Neural-network predictions for real and hypothetical materials

With ML-r2SCAN meta-GGA, we obtain for Sn2Zr3S8 [C2/m, No. 12] a gap slope with pressure of -87 meV/GPa. Calculations on GaBiSe3 [R3m, No. 160] with ML-r2SCAN+rVV10 yield a gap slope with pressure of -56 meV/GPa. Calculations on Cs2CdSbS4H [P-1, No. 2] with ML-r2SCAN+rVV10 yield a gap slope with pressure of -58 meV/GPa. With ML-r2SCAN+rVV10, we obtain for Sr2Ca3Zn2As2O4 [P-1] a gap slope with pressure of 46 meV/GPa. With ML-r2SCAN+rVV10, we obtain for C14H14CdTi2O5S2 [P-1, No. 2] a gap slope with pressure of -73 meV/GPa. With ML-r2SCAN+rVV10, we obtain for C5H4NBr [Fdd2, No. 43] a gap slope with pressure of -137 meV/GPa. With ML-r2SCAN meta-GGA, we obtain for Sc2YBO6 [C2/c, No. 15] a gap slope with pressure of 12 meV/GPa. With ML-r2SCAN+rVV10, we obtain for Hg7In2Zn8Te18 [I-4, No. 82] a gap slope with pressure of 72 meV/GPa. Calculations on scheelite-type NH4TcO4 with ML-r2SCAN+rVV10 yield a gap slope with pressure of -36 meV/GPa. With ML-r2SCAN meta-GGA, we obtain for NbBa3NaO6 [R-3c, No. 167] a gap slope with pressure of 13 meV/GPa. With ML-r2SCAN+U, we obtain for VScYO4 [P2_1, No. 4] a gap slope with pressure of -7 meV/GPa. Calculations on Ba4SrMo3O12 [Immm] with ML-r2SCAN+U yield a gap slope with pressure of -16 meV/GPa. Calculations on Bi2Sr2Ca2Se [I4/mmm, No. 139] with ML-r2SCAN+rVV10 yield a gap slope with pressure of -11 meV/GPa. With ML-r2SCAN meta-GGA, we obtain for AgYFr2F6 [Fm-3m, No. 225] a gap slope with pressure of 10 meV/GPa. With ML-r2SCAN+U, we obtain for Ba6Ra4Ni5I12F18 [Pc] a gap slope with pressure of -4 meV/GPa. Calculations on InCd3CuS5 [C2, No. 5] with ML-r2SCAN+rVV10 yield a gap slope with pressure of 40 meV/GPa. Calculations on FeOBr [P-4c2, No. 116] with ML-r2SCAN+U yield a gap slope with pressure of 1 meV/GPa. Calculations on Sr2CN2Br2 [C2/m, No. 12] with ML-r2SCAN meta-GGA yield a gap slope with pressure of 91 meV/GPa. With ML-r2SCAN+rVV10, we obtain for CuAgS [P2_1/m, No. 11] a gap slope with pressure of -23 meV/GPa. Calculations on EuN3H13Mn2 [P2_1/c, No. 14] with ML-r2SCAN+rVV10 yield a gap slope with pressure of 6 meV/GPa. With ML-r2SCAN meta-GGA, we obtain for GaZnAsO [Pmc2_1, No. 26] a gap slope with pressure of 39 meV/GPa. Calculations on MgMnS4 [P21/c] with ML-r2SCAN+rVV10 yield a gap slope with pressure of -41 meV/GPa. Calculations on MnSeO4F [C2/c, No. 15] with ML-r2SCAN+U yield a gap slope with pressure of 2 meV/GPa. With ML-r2SCAN+rVV10, we obtain for ScMgF3 [C2/m, No. 12] a gap slope with pressure of 13 meV/GPa.